Surrogate-model predictions

formula  functional  remark  work of separation [J/m²]
cubic LaRh<sub>2</sub>(100)/cubic Laves phase LuIr<sub>2</sub>(100) junction  ML-predicted r2SCAN+rVV10  -  4.57
orthorhombic Ru<sub>2</sub>Si(100)/hexagonal Re(0001) junction  ML-predicted r2SCAN+rVV10  -  5.07
P63/m Nb3Se4(11-20) on P-3m1 TiS2(0001)  ML-predicted r2SCAN+rVV10  this method failed a lab check: work of separation  0.35
hexagonal Zr<sub>5</sub>Ge<sub>3</sub>(10-10)/cubic YSe(100) junction  ML-predicted r2SCAN+rVV10  -  1.96
TaC(001)–Be(0001) interface  ML-predicted r2SCAN+rVV10  this method has passed no lab check, and failed one on pairs that react  2.07
cubic CoGa(111)/cubic ScSb(100) junction  ML-predicted r2SCAN+rVV10  -  2.36
cubic HfB<sub>12</sub>(100)/tetragonal ZnP<sub>2</sub>(001) junction  ML-predicted r2SCAN+rVV10  this method failed a lab check: work of separation  2.54
TiAl-ended Ti<sub>3</sub>AlN(111)–Pb(111) interface  ML-predicted r2SCAN+rVV10  this method has passed no lab check, and failed one on pairs that react  2.08
hexagonal TaSi<sub>2</sub>(10-11)/cubic ScPt(111) junction  ML-predicted r2SCAN+rVV10  -  3.42
hexagonal FeSn(0001)/hexagonal LiO(0001) junction  ML-predicted r2SCAN+rVV10  this method failed a lab check: work of separation  0.75
orthorhombic Mo<sub>2</sub>C(101)/tetragonal MoSi<sub>2</sub>(101) junction  ML-predicted r2SCAN+rVV10  -  4.05
P63/mmc Ta4AlC3(0001) on R-3c LaCuO3(10-14)  ML-predicted r2SCAN+rVV10  -  5.34
cubic Ti<sub>2</sub>C(111)/zircon-type ThSiO<sub>4</sub>(110) junction  ML-predicted r2SCAN+rVV10  this method failed a lab check: work of separation  2.6
trigonal ZrTe<sub>2</sub>(0001)/NaCl-type InTe(110) junction  ML-predicted r2SCAN+rVV10  -  0.36
hexagonal TaS<sub>2</sub>(0001)/cubic BaO(100) junction  ML-predicted r2SCAN+rVV10  this method failed a lab check: work of separation  0.68
rhombohedral SrSn<sub>2</sub>As<sub>2</sub>(0001)/rhombohedral KNdS<sub>2</sub>(0001) junction  ML-predicted r2SCAN+rVV10  this method failed a lab check: work of separation  0.33